La5Rh3Sn2 (space group I213)
functional: ML-DFT (r2SCAN)
reflectance at 650 nm: 49.3 %

tetragonal Ca$_2$Cu$_3$ZnAl$_4$ (space group P$\bar{4}$m2, tetragonal)
functional: ML-DFT (r2SCAN)
reflectance at 650 nm: 71.2 %

trigonal SrY$_2$B$_4$Rh$_3$ (space group P3, trigonal)
functional: ML-DFT (r2SCAN)
reflectance at 650 nm: 43.5 %

rhombohedral Sc$_3$MnAl$_4$ (space group R$\bar{3}$m, rhombohedral)
functional: ML-DFT (r2SCAN)
reflectance at 650 nm: 54.9 %